Surrogate-model predictions

Th(111) (Fm-3m) on In(101) (I4/mmm) by estimated r2SCAN+rVV10 -> separation work 2.04 J/m^2
Pm-3m CuAu3(110) on P-3m1 PtSe2(0001) by estimated r2SCAN+rVV10 -> separation work 1.1 J/m^2
YbIn(110) (Pm-3m) on DyNiSb(100) (F-43m) by estimated r2SCAN+rVV10 (remark: this method failed a lab check: work of separation) -> separation work 1.93 J/m^2
HfO2(100) (Pca21) on TlAgTe(100) (Pnma) by estimated r2SCAN+rVV10 -> separation work 0.43 J/m^2
Pm-3m VRh3(100) on I4/mmm BaO2(001) by estimated r2SCAN+rVV10 (remark: this method failed a lab check: work of separation) -> separation work 4.27 J/m^2
R-3m PtTe(0001) on Fd-3m ScNi2(100) by estimated r2SCAN+rVV10 -> separation work 2.18 J/m^2
Re(0001)/NiGe(210) interface by estimated r2SCAN+rVV10 (remark: this method has passed no lab check, and failed one on pairs that react) -> ideal work of separation (W_sep) 3.21 J/m^2
K2PdCl4(100) (P4/mmm) on Ba2ZnBi2(011) (Ibam) by estimated r2SCAN+rVV10 -> separation work 0.49 J/m^2
ZrSi2(010) (Cmcm) on YPd3(100) (Pm-3m) by estimated r2SCAN+rVV10 -> separation work 4.3 J/m^2
CaWO4(001) (I41/a) on RbNdO2(10-14) (R-3m) by estimated r2SCAN+rVV10 -> separation work 0.87 J/m^2
I4/mcm Hf2Ge(112) on R-3m Ge4As2Te7(0001) by estimated r2SCAN+rVV10 (remark: this method failed a lab check: work of separation) -> separation work 2.12 J/m^2
VRh3(100) (Pm-3m) on Mg3NF3(100) (Pm-3m) by estimated r2SCAN+rVV10 (remark: this method failed a lab check: work of separation) -> separation work 1.84 J/m^2
Si3Ge(112) (P-4m2) [diamond structure (110)] on LaAsTe(001) (Pnma) by estimated r2SCAN+rVV10 -> separation work 1.16 J/m^2
Sr2NBr(0001) (R-3m) on ZnSe(111)A (F-43m) by estimated r2SCAN+rVV10 -> separation work 0.86 J/m^2
YPt3(111) (Pm-3m) on SmRh(110) (Pm-3m) by estimated r2SCAN+rVV10 -> separation work 3.15 J/m^2
Tm(0001) (P63/mmc) on CsAu(110) (Pm-3m) by estimated r2SCAN+rVV10 (remark: this method failed a lab check: work of separation) -> separation work 1.35 J/m^2